Surrogate-model predictions

ML-estimated r2SCAN run on SiC, -2 state of Mo_Si bound to a nearest-neighbour Si vacancy, 3C finished: migration energy = 3.93 eV
ML-predicted HSE06 run on monoclinic HfO2, 1NN complex of Li occupying one Hf site with a single Cu interstitial finished: reaction energy gain for Li_Hf(0) + Cu_i(+2) → Li_Hf–Cu_i(+2) = 1.44 eV
surrogate HSE06 run on α-Al2O3, Sc on Al's site next to a vacancy of O finished: neutral binding energy = 0.56 eV